Predictions of a model fitted to DFT for known or invented materials (not calculations)

CoTe2O5 (space group Pbcn) by ML-r2SCAN+U -> spacing of the two lowest conduction bands in the spin channel of the CBM 0.11 eV
Sr2CoNpO6 (space group #14) by ML-r2SCAN+U -> spacing of the two lowest conduction bands in the spin channel of the CBM 0.01 eV
Li2MnPtO4 (space group Pc) by ML-r2SCAN+U -> spacing of the two lowest conduction bands in the spin channel of the CBM 0.08 eV
KNa4Sb2RuBr16 (space group P-1) by ML-r2SCAN+rVV10 -> spacing of the two lowest conduction bands in the spin channel of the CBM 0.90 eV
HgVMoO6 (space group P21) by ML-r2SCAN+U -> spacing of the two lowest conduction bands in the spin channel of the CBM 0.01 eV
SrCaCuO3 (space group #12) by ML-DFT (r2SCAN) -> spacing of the two lowest conduction bands in the spin channel of the CBM 0.02 eV
Zn3CoCl8 (space group #166) by ML-r2SCAN+U+rVV10 -> spacing of the two lowest conduction bands in the spin channel of the CBM 0.40 eV
BaMn4Ni3F16 (space group #9) by ML-r2SCAN+U -> spacing of the two lowest conduction bands in the spin channel of the CBM 0.04 eV
K2AgCrCl6 (space group #164) by ML-r2SCAN+U+rVV10 -> spacing of the two lowest conduction bands in the spin channel of the CBM 0.09 eV
BaMn3FeF11 (space group C2) by ML-DFT (r2SCAN) -> spacing of the two lowest conduction bands in the spin channel of the CBM 0.34 eV
Cu3VO6 (space group #12) by ML-r2SCAN+U -> spacing of the two lowest conduction bands in the spin channel of the CBM 0.09 eV
C20H10CoN12 (space group #2) by ML-r2SCAN+rVV10 -> spacing of the two lowest conduction bands in the spin channel of the CBM 0.46 eV
RaVF4 (space group #140) by ML-r2SCAN+U -> spacing of the two lowest conduction bands in the spin channel of the CBM 1.24 eV
Tl2NaRuCl6 (space group P-3m1) by ML-r2SCAN+rVV10 -> spacing of the two lowest conduction bands in the spin channel of the CBM 1.12 eV
Ba3CoSb2O9 (space group #2) by ML-r2SCAN+U -> spacing of the two lowest conduction bands in the spin channel of the CBM 0.93 eV
Ba3MoOSe4 (space group #115) by ML-DFT (r2SCAN) -> spacing of the two lowest conduction bands in the spin channel of the CBM 0.05 eV
Pb2VO(AsO4)2 (space group #14) by ML-r2SCAN+U -> spacing of the two lowest conduction bands in the spin channel of the CBM 0.00 eV
SrMn(PO4)2 (space group #147) by ML-DFT (r2SCAN) -> spacing of the two lowest conduction bands in the spin channel of the CBM 0.02 eV
Rb3Ce2BiS6 (space group C2/m) by ML-r2SCAN+rVV10 -> spacing of the two lowest conduction bands in the spin channel of the CBM 0.02 eV
Be2InCr3S8 (space group #166) by ML-DFT (r2SCAN) -> spacing of the two lowest conduction bands in the spin channel of the CBM 0.04 eV
Cs2UI5Cl (space group #8) by ML-r2SCAN+U -> spacing of the two lowest conduction bands in the spin channel of the CBM 0.03 eV
Re3(PO4)2 (space group #14) by ML-DFT (r2SCAN) -> spacing of the two lowest conduction bands in the spin channel of the CBM 0.02 eV
Co2GaF7 (space group #14) by ML-r2SCAN+U -> spacing of the two lowest conduction bands in the spin channel of the CBM 0.04 eV
SrNiTeO6 (space group #5) by ML-DFT (r2SCAN) -> spacing of the two lowest conduction bands in the spin channel of the CBM 0.24 eV